# Neural-network predictions for real and hypothetical materials

We ran ML-HSE06 + spin-orbit coupling on the InAs–Cd0.25Zn0.75Te heterointerface grown on GaSb(110) (remark: this method failed a lab check) and found that its Ev(first layer) - Ev(second layer) is 0.05 eV.
We ran ML-HSE06 + spin-orbit coupling on the Ga0.1875Al0.8125Sb–InSb0.1875As0.8125 heterointerface grown on InAs(001) (remark: this method failed a lab check) and found that its Ev(first layer) - Ev(second layer) is 0.07 eV.
When the Si0.25Ge0.6875Sn0.0625–Si heterointerface grown on Ge(110) is calculated with ML-HSE06 + spin-orbit coupling (remark: this method failed a lab check), the Ev(first layer) - Ev(second layer) is 0.47 eV.
When the AlAs0.125P0.375Sb0.5–MgS0.25Se0.4375Te0.3125 heterointerface grown on InP(110) is calculated with ML-HSE06 + spin-orbit coupling (remark: this method failed a lab check), the Ev(first layer) - Ev(second layer) is 1.24 eV.
We ran ML-HSE06 + spin-orbit coupling on the Ga0.875In0.125P–AlP0.3125As0.6875 heterointerface grown on GaAs(001) (remark: this method failed a lab check) and found that its Ev(first layer) - Ev(second layer) is 0.34 eV.
When the Ge–Sn0.0625Si0.9375 heterointerface grown on Si0.0625Ge0.9375(001) is calculated with ML-HSE06 + spin-orbit coupling (remark: this method failed a lab check), the Ev(first layer) - Ev(second layer) is 0.48 eV.
When the Ge–AlP0.375As0.625 heterointerface grown on GaAs(001) is calculated with ML-HSE06 + spin-orbit coupling (remark: this method failed a lab check), the Ev(first layer) - Ev(second layer) is 1.36 eV.
We ran ML-HSE06 + spin-orbit coupling on the InP0.625As0.375–InAs heterointerface grown on AlAs0.8125Sb0.1875(001) (remark: this method failed a lab check) and found that its Ev(first layer) - Ev(second layer) is -0.35 eV.
When the Si0.21875Ge0.65625Sn0.125–Ge0.28125Si0.71875 heterointerface grown on Si0.5Ge0.5(001) is calculated with ML-HSE06 + spin-orbit coupling (remark: this method failed a lab check), the Ev(first layer) - Ev(second layer) is 0.71 eV.
When Al0.875Ga0.125As0.25Sb0.75/In0.625Ga0.375As on InP(001) is calculated with ML-HSE06 + spin-orbit coupling (remark: this method failed a lab check), the Ev(first layer) - Ev(second layer) is 0.28 eV.
When the In0.5Ga0.5As0.5625P0.4375–Ge0.875Si0.125 heterointerface grown on GaAs(001) is calculated with ML-HSE06 + spin-orbit coupling (remark: this method failed a lab check), the Ev(first layer) - Ev(second layer) is -0.52 eV.
We ran ML-HSE06 + spin-orbit coupling on the In0.25Ga0.75As0.0625Sb0.9375–GaSb heterointerface grown on In0.4375Al0.5625As(110) (remark: this method failed a lab check) and found that its Ev(first layer) - Ev(second layer) is 0.07 eV.